Machine-learning estimates, not calculations

MgCu2-type NdPt₂(100) on top of TiO₂(112) (I4₁/amd)
functional: surrogate r²SCAN+rVV10
remark: this method failed a lab check: work of separation
work of separation: 2.16 J/m²

tetragonal Tb₂O₂Te(103) on top of cubic AlAs(110)
functional: surrogate r²SCAN+rVV10
work of separation: 0.91 J/m²

Fd-3m Ge(110) on Pa-3 MgTe2(110)
functional: surrogate r²SCAN+rVV10
work of separation: 1.17 J/m²

hexagonal Sm(0001) on top of monoclinic Nb₆C₅(110)
functional: surrogate r²SCAN+rVV10
work of separation: 3.4 J/m²

rhombohedral NaInSe₂(112̄0) on top of orthorhombic Au₂O₃(110)
functional: surrogate r²SCAN+rVV10
work of separation: 2.11 J/m²

TaN(112̄0) (P6̄2m) on top of cubic VN(100)
functional: surrogate r²SCAN+rVV10
work of separation: 2.91 J/m²

cubic Ca(100) on top of 1:2 ordered perovskite Ba₃MgNb₂O₉(011̄1)
functional: surrogate r²SCAN+rVV10
remark: this method failed a lab check: work of separation
work of separation: 2.41 J/m²

orthorhombic CaZrO₃(100) on top of hexagonal WS₂(0001)
functional: surrogate r²SCAN+rVV10
work of separation: 0.4 J/m²

FeB-type ZrGe(001) on top of rhombohedral HgIn(011̄2)
functional: surrogate r²SCAN+rVV10
work of separation: 1.47 J/m²

tetragonal Pt₂Si(101) on top of anti-K2NiF4-type Ca₄Bi₂O(001)
functional: surrogate r²SCAN+rVV10
remark: this method failed a lab check: work of separation
work of separation: 1.53 J/m²

tetragonal Nb₃B₂(111) on top of tetragonal MgF₂(101)
functional: surrogate r²SCAN+rVV10
remark: this method failed a lab check: work of separation
work of separation: 1.38 J/m²

Pm-3m VIr3(110) on Im-3m W(100)
functional: surrogate r²SCAN+rVV10
work of separation: 5.97 J/m²

Re(0001)/NbC(110) interface
functional: surrogate r²SCAN+rVV10
remark: this method has passed no lab check, and failed one on pairs that react
work of separation: 5.27 J/m²

cubic Nb₃Pt(111) on top of fcc Cu(111)
functional: surrogate r²SCAN+rVV10
work of separation: 3.49 J/m²

B2 TmTl(111) on top of fluorite-type PtIn₂(110)
functional: surrogate r²SCAN+rVV10
work of separation: 2.15 J/m²

tetragonal W₂B(211) on top of 2H delafossite AgAlO₂(101̄0)
functional: surrogate r²SCAN+rVV10
remark: this method failed a lab check: work of separation
work of separation: 2.24 J/m²

cubic GaAs(110) on top of tetragonal AgLaOS(001)
functional: surrogate r²SCAN+rVV10
work of separation: 0.87 J/m²

hexagonal ScB₂(101̄1) on top of cubic KZnF₃(110)
functional: surrogate r²SCAN+rVV10
remark: this method failed a lab check: work of separation
work of separation: 1.6 J/m²

hexagonal Zr(0001) on top of tetragonal CuGaS₂(101)
functional: surrogate r²SCAN+rVV10
remark: this method failed a lab check: work of separation
work of separation: 2.61 J/m²

trigonal Co₂AlSi₂(0001) on top of cubic Fe(100)
functional: surrogate r²SCAN+rVV10
work of separation: 3.82 J/m²

R-3m PtCoO2(0001) on F-43m InP(111)A
functional: surrogate r²SCAN+rVV10
remark: this method failed a lab check: work of separation
work of separation: 3.63 J/m²

delafossite PtCoO₂(011̄2) on top of orthorhombic CoGe₂(110)
functional: surrogate r²SCAN+rVV10
work of separation: 2.25 J/m²

P4/nmm NdSF(001) on Fm-3m NaCl(100)
functional: surrogate r²SCAN+rVV10
work of separation: 0.65 J/m²

loellingite FeAs₂(010) on top of tetragonal AlInP₂(112) [zincblende (110)]
functional: surrogate r²SCAN+rVV10
work of separation: 0.86 J/m²

Fm-3m LaTe(100) on P42/mnm TiO2(100)
functional: surrogate r²SCAN+rVV10
remark: this method failed a lab check: work of separation
work of separation: 1.61 J/m²

P6/mmm YSi2(11-20) on P4/mmm K2PdCl4(100)
functional: surrogate r²SCAN+rVV10
remark: this method failed a lab check: work of separation
work of separation: 0.4 J/m²

tetragonal ZnGa₂Se₄(100) on top of orthorhombic ZnGeN₂(010)
functional: surrogate r²SCAN+rVV10
work of separation: 0.44 J/m²

hexagonal PtSb(101̄0) on top of rhombohedral KPrO₂(101̄4)
functional: surrogate r²SCAN+rVV10
remark: this method failed a lab check: work of separation
work of separation: 0.57 J/m²

hexagonal WC(101̄0) on top of cubic MgAu(110)
functional: surrogate r²SCAN+rVV10
work of separation: 2.35 J/m²

P6/mmm HfB2(10-11) on Cmc21 Si2N2O(010)
functional: surrogate r²SCAN+rVV10
remark: this method failed a lab check: work of separation
work of separation: 2.4 J/m²

P-43m Cu3NbSe4(110) on Fd-3m ZnAl2O4(110)
functional: surrogate r²SCAN+rVV10
work of separation: 1.19 J/m²

orthorhombic Zr₂Se(110) on top of face-centered cubic Au(110)
functional: surrogate r²SCAN+rVV10
work of separation: 3.29 J/m²